Estimates for ideal, clean interfaces

At the ML-predicted r²SCAN+rVV10 level, molybdenum(100) (Im-3m) on a silver indium oxide (01-12) (R-3m) substrate (remark: this method failed a lab check: work of separation) shows a work of separation of 2.68 J/m².